Machine-learning estimates, not calculations

| crystal | symmetry | case | method | remark | result |
|---|---|---|---|---|---|
| ZrSiO4 | I41/amd | one Mg atom in place of a host Si atom paired with Cu on the Si sublattice at nearest-neighbour distance | ML-predicted HSE06 | shallow levels aren't counted | -2/-3 level, VBM-referenced 2.2 eV |
| 4H-SiC | - | F on C's site next to N on Si's site | ML-estimated HSE06 | shallow levels aren't counted | location of ε(+1/0) above the valence band edge 2.06 eV |
| zinc-blende GaSb | - | complex of a single Re atom replacing Ga and the Be_Ga substitutional defect at nearest-neighbour separation | ML-estimated HSE06 | shallow levels aren't counted | thermodynamic +1/0 level above the valence band 0.24 eV |
| monoclinic HfO2 | - | extra K atom between lattice sites adjacent to Al substituting for Hf | ML-HSE06 | shallow levels aren't counted | ε(+1/0) − E_V 0.62 eV |
| diamond | - | substitutional As on the C site as a nearest neighbour of one Zn atom in place of a host C atom | surrogate HSE06 | shallow levels aren't counted | transition level above valence band (0/-1) 2.58 eV |
| alpha-CaF2 | - | N_F-F_i complex | surrogate HSE06 | shallow levels aren't counted | +2/+1 thermodynamic level (from VBM) 2.42 eV |
| HfZrO4 | Pc | O at an interstitial site as a nearest neighbour of the Zr vacancy, an ordered alloy | ML-estimated HSE06 | shallow levels aren't counted | +2/0 charge-state transition energy above the VBM 1.04 eV |
| zinc-blende SiGe | - | substitutional As on the Si sublattice paired with a Li atom at an interstitial site, an ordered alloy | ML-HSE06 | shallow levels aren't counted | transition level above valence band (+2/0) 0.84 eV |
| wurtzite GaN | P63mc | nearest-neighbour configuration of the Hf-on-Ga substitution and the Ca_Ga substitutional defect | ML-predicted HSE06 | shallow levels aren't counted | ε(+1/0) referenced to the valence band edge 0.15 eV |
| bixbyite In2O3 | - | one In atom in place of a host O atom with Ti on the In sublattice as its nearest neighbour | surrogate HSE06 | shallow levels aren't counted | transition level above valence band (+1/0) 1.86 eV |
| HfSiO4 | I41/amd | Ag_Hf substitutional defect adjacent to the S_O substitutional defect | ML-estimated HSE06 | shallow levels aren't counted | +1/-1 level, VBM-referenced 2.02 eV |
| bulk 2H-MoS2 | - | chlorine at a sulfur site next to an extra, interstitial sulfur atom | ML-estimated HSE06 | shallow levels aren't counted | ε(+1/0) above the valence band maximum 0.67 eV |